Estimated by a model fitted to DFT

ML-r²SCAN+rVV10 gives TiH₂(101) (I4/mmm) on top of CuAl(10-1) (C2/m) a work of separation of 1.88 J/m².
ML-r²SCAN+rVV10 predicts that Lu(0001) (P6₃/mmc) on top of Ni₃Si(111) (Pm-3m) has a work of separation of 3.99 J/m².
ML-r²SCAN+rVV10 gives Ru₅Si₃(010) (Pbam) on top of Pd₇Se₄(010) (P2₁2₁2) a work of separation of 3.07 J/m².
ML-r²SCAN+rVV10 gives LaSe(100) (Fm-3m) on top of YCo₅(0001) (P6/mmm) a work of separation of 2.61 J/m².
ML-r²SCAN+rVV10 gives Ta(111) (Im-3m) on top of WSi₂(110) (I4/mmm) a work of separation of 4.9 J/m².
ML-r²SCAN+rVV10 gives TiRu(110) (Pm-3m) on top of Y₅Si₃(0001) (P6₃/mcm) a work of separation of 3.21 J/m².
ML-r²SCAN+rVV10 predicts that Hf₂S(10-10) (P6₃/mmc) on top of LaH₂(111) (Fm-3m) has a work of separation of 1.45 J/m².
ML-r²SCAN+rVV10 gives GaAs(100) (F-43m) on top of CaSe(100) (Fm-3m) a work of separation of 0.74 J/m².
ML-r²SCAN+rVV10 predicts that WC(10-11) (P-6m2) on top of SmSI(0001) (R-3m) (remark: this method failed a lab check: work of separation) has a work of separation of 0.75 J/m².
ML-r²SCAN+rVV10 predicts that Fm-3m Cu(100) on Fm-3m SrPo(100) (remark: this method failed a lab check: work of separation) has a work of separation of 1.13 J/m².
ML-r²SCAN+rVV10 predicts that LaS(100) (Fm-3m) on top of Hf₅Ge₃(10-10) (P6₃/mcm) has a work of separation of 2.02 J/m².
ML-r²SCAN+rVV10 predicts that Fd-3m HfMo2(100) on P63/mmc Ti2GaC(0001) has a work of separation of 4.26 J/m².
ML-r²SCAN+rVV10 predicts that a film of Fe(110) on orthorhombic perovskite-type SrHfO₃(001) (remark: this method failed a lab check: a work of adhesion's change between two substrates) has a work of separation of 1.7 J/m².
ML-r²SCAN+rVV10 predicts that a film of Pb(111) on Ta-terminated TaN(10−11) (tungsten carbide type) (remark: this method has passed no lab check, and failed one on pairs that react) has a work of separation of 2.4 J/m².
ML-r²SCAN+rVV10 gives WN(10-10) (P-6m2) on top of VIr₃(100) (Pm-3m) a work of separation of 3.5 J/m².
ML-r²SCAN+rVV10 gives TiO₂(110) (P4₂/mnm) on top of Na₃OCl(110) (Pm-3m) a work of separation of 0.68 J/m².
ML-r²SCAN+rVV10 predicts that a film of Ag(001) on rock salt-type TaC(110) (remark: this method has passed no lab check, and failed one on pairs that react) has a work of separation of 2.5 J/m².
ML-r²SCAN+rVV10 gives MoC(10-10) (P-6m2) on top of InAs(110) (F-43m) (remark: this method failed a lab check: work of separation) a work of separation of 1.63 J/m².
ML-r²SCAN+rVV10 predicts that I-42d ZnSnP2(100) on I41/amd BaCu2O2(001) has a work of separation of 0.8 J/m².
ML-r²SCAN+rVV10 gives Nb₂C(100) (Pnma) on top of BP(100) (F-43m) (remark: this method failed a lab check: work of separation) a work of separation of 4.35 J/m².
ML-r²SCAN+rVV10 gives HfPdSn(100) (F-43m) on top of MgF₂(110) (P4₂/mnm) a work of separation of 0.78 J/m².
ML-r²SCAN+rVV10 gives CuAl(11-2) (C2/m) on top of MoTe₂(001) (P2₁/m) a work of separation of 0.81 J/m².
ML-r²SCAN+rVV10 predicts that Pm-3m YMg(110) on P213 RuGe(110) (remark: this method failed a lab check: work of separation) has a work of separation of 2.91 J/m².
ML-r²SCAN+rVV10 gives Pt3Sn(111) on BaSO4(100) (baryte structure) (remark: this method failed a lab check: a work of adhesion's change between two substrates) a work of separation of 0.49 J/m².